Machine-learning estimates, not calculations

I4/mcm Fe2B(001) on Pnma HfSi(210) by ML-estimated r2SCAN+rVV10 → ideal work of separation 4.05 J/m2
Nb2GaC (0001) on CoSn2 (101) by ML-estimated r2SCAN+rVV10 → ideal work of separation 3.43 J/m2
V3Sb (110) on ScAlO3 (100) by ML-estimated r2SCAN+rVV10 (remark: this method failed a lab check: work of separation) → ideal work of separation 2.72 J/m2
Re (0001) on NaBr (110) by ML-estimated r2SCAN+rVV10 (remark: this method failed a lab check: work of separation) → ideal work of separation 0.57 J/m2